Estimates, from a fitted model

# ML-estimated θ_D [kelvin]; ML-estimated volume per atom [Å³]; ML-estimated enthalpy of formation [eV per atom]; ML-estimated highest optical phonon frequency [cm⁻¹]; ML-estimated elastic modulus [GPa]
NiAl5 = 489, 15.5, -0.28, 389, 140
Ti0.522Ge0.058Rh0.36Se2 = 220, 21, -0.9, 307, 62
Zr2Ni0.78Fe0.22 = 224, 18.7, -0.33, 213, 72
Pb2Ag = 122, 25, 0.05, 109, 35.2
CuMn2Ba2As2O2 = 259, 19.1, -1.5, 383, 98
Pb0.8Sn0.3Se0.7Ni0.2 = 166, 26, -0.37, 180, 55
TlH2 = 135, 17.1, 0.24, 1532, 20.3
Pr2Se2O7 [P4_2/ncm] = 345, 14.4, -2.4, 796, 99
Ba0.17Eu0.68Ir4Ge12 = 242, 18.2, -0.34, 275, 99
CaLaNiO4 = 431, 12.4, -2.7, 646, 162
SrGeRe2C = 283, 17.4, -0.20, 745, 174
Cs5Tl2As3Se9 [Pnma] = 119, 36, -0.77, 281, 18.4
Ir4LaBa2Ge4 = 226, 22, -0.74, 277, 110
pyrochlore Pt2Sm2O7 = 419, 12.5, -2.2, 669, 225
Br0.64Nb0.16CoSb = 277, 20, -0.39, 297, 110
Pd2Rb10Fe4K = 107, 44, 0.12, 236, 9.9
Sn2In10Rh4K [Im-3] = 227, 22, -0.40, 229, 99
YbPd0.9Ni0.1Bi = 168, 23, -0.9, 165, 70
Na0.88Nb3N1.4O2.6 [P6_3/mcm] = 454, 11.8, -1.9, 694, 266
LaSr0.71Ca0.29CoO4 = 426, 12.9, -2.8, 705, 170
RbAs4S2 = 167, 28, -0.42, 373, 21.7
PtTlPr = 177, 23, -0.8, 156, 84
Mo3Re7 = 357, 15.0, 0.03, 225, 355
V2Ni7 = 461, 11.2, -0.15, 270, 249